Output of a DFT surrogate for materials that may not exist.

According to ML-r2SCAN+rVV10, Bi(0001) deposited on MoO2(010) (remark: this method failed a lab check) has a work of separation of 0.37 J/m².

At the ML-r2SCAN+rVV10 level, Y(0001) deposited on AlN(10−10) (remark: this method failed a lab check) shows a work of separation of 2.52 J/m².

According to ML-r2SCAN+rVV10, CuZn(110) deposited on BeO(11−20) (remark: this method failed a lab check) has a work of separation of 0.50 J/m².

At the ML-r2SCAN+rVV10 level, Pd(001) deposited on corundum-type Al2O3(11−20) (remark: this method failed a lab check) shows a work of separation of 1.37 J/m².

At the ML-r2SCAN+rVV10 level, NiAl(110) deposited on CaMoO4(001) (remark: this method failed a lab check) shows a work of separation of 0.63 J/m².

At the ML-r2SCAN+rVV10 level, Ta(110) deposited on MgSiN2(100) (remark: this method failed a lab check) shows a work of separation of 2.89 J/m².

At the ML-r2SCAN+rVV10 level, Be(0001) deposited on AlF3(11−20) (remark: this method failed a lab check) shows a work of separation of 0.19 J/m².

According to ML-r2SCAN+rVV10, W(110) deposited on B-terminated ReB2(0001) (remark: this method failed a lab check) has a work of separation of 4.86 J/m².

According to ML-r2SCAN+rVV10, K(110) deposited on Sc2Si2O7(110) (remark: this method failed a lab check) has a work of separation of 0.43 J/m².

At the ML-r2SCAN+rVV10 level, Co(0001) deposited on Zr-terminated SrZrO3(101) (remark: this method failed a lab check) shows a work of separation of 1.51 J/m².

According to ML-r2SCAN+rVV10, Mg(0001) deposited on ZnWO4(010) (remark: this method failed a lab check) has a work of separation of 1.01 J/m².

According to ML-r2SCAN+rVV10, Pd(111) deposited on Ga-terminated Ti2GaC(0001) (remark: this method failed a lab check) has a work of separation of 4.15 J/m².